Values estimated by a neural network for possibly hypothetical materials (not first-principles results).

* monoclinic YbNbO₄: ML-r²SCAN mean electron effective mass 33 electron masses
* KMnP₃O₉ (space group Pnma, #62): ML-r2SCAN+U mean electron effective mass 0.5 electron masses
* RbAc3At3H7 (space group P21): ML-r2SCAN+rVV10 mean electron effective mass 0.9 electron masses
* YbTi3Sn2(PO4)6 (space group P1): ML-r2SCAN+U mean electron effective mass 29 electron masses
* Th3Zn3As3C4N7 (space group Amm2): ML-r2SCAN+rVV10 mean electron effective mass 1.0 electron masses
* RbAg₂InCl₆ (space group R3, #146): ML-r2SCAN+rVV10 mean electron effective mass 0.4 electron masses
* Bi₃SbSe₆ (space group Pmc2₁, #26): ML-r2SCAN+rVV10 mean electron effective mass 0.3 electron masses
* Sr₃Cu₂Cd₂As₄ (space group P3̄m1, #164): ML-r²SCAN mean electron effective mass 0.20 electron masses
* C₁₅H₁₃Cl₃N₃NdO (space group P1̄, #2): ML-r2SCAN+rVV10 mean electron effective mass 7 electron masses
* Cs₃Ni₂AsSe₁₁ (space group P2₁, #4): ML-r2SCAN+rVV10 mean electron effective mass 1.7 electron masses
* Nb₃SeICl₆ (space group P3m1, #156): ML-r2SCAN+rVV10 mean electron effective mass 4 electron masses
* C₁₉H₁₃Sb (space group C2/c, #15): ML-r2SCAN+rVV10 mean electron effective mass 4 electron masses